Within ML-r2SCAN meta-GGA, WSnCe in P3₂12 is found to have a DOS at EF of 0.8 per eV per atom.